Values estimated by a neural network for known or invented materials:

ML-r²SCAN with hybrid band edges run on interface between a-La0.9Zn0.1O1.45 and Ge (remark: a learned potential made the glass; this method failed a lab check) finished: electron injection barrier = 2.7 eV
ML-r²SCAN on a learned potential's paths run on cubic neodymium monoselenide (Fm-3m), Se vacancy migration, path: the easiest finished: migration energy ΔE_m = 1.9 eV